Rough figures, taken from calculations and perturbed at random.

For the rigid work of separation for a molybdenum(100) contact to single-layer h-BN, the approximate r2SCAN+rVV10 value is 1.83 J/m2.
For amorphous alumina covered by Mn₃Al (remark: a learned potential made the glass), the unrelaxed work of adhesion expected from approximate r2SCAN is about 1.67 J/m2.
Within the approximate r2SCAN+rVV10 approximation, the rigid work of separation for a ruthenium aluminide (110) contact to single-layer bismuth telluride (remark: the sheet didn't stay whole) takes the value about 1.89 J/m2.
If you need the rigid work of separation for a PtTe contact to single-layer molybdenum diselenide, approximate r2SCAN+rVV10 gives about 0.44 J/m2.
Our approximate r2SCAN+rVV10 estimate of the rigid work of separation for monolayer Bi2Te3 on Ga(010) is about 0.57 J/m2.
Estimated rigid work of separation for monolayer SnO on TaN(100) (remark: the sheet didn't stay whole) (approximate r2SCAN+rVV10): about 2.3 J/m2.
For amorphous silica covered by MoTa (remark: a learned potential made the glass), the unrelaxed work of adhesion expected from approximate r2SCAN is about 2.76 J/m2.
Applied to amorphous alumina covered by technetium (remark: a learned potential made the glass), approximate r2SCAN gives the unrelaxed work of adhesion as 2.28 J/m2.
Question: For a copper(110) contact to single-layer gallium(II) sulfide, what is the rigid work of separation in approximate r2SCAN+rVV10? Answer: about 1.0 J/m2.
Entry for amorphous alumina covered by crystalline strontium (remark: a learned potential made the glass): approximate r2SCAN unrelaxed work of adhesion = about 2.67 J/m2.
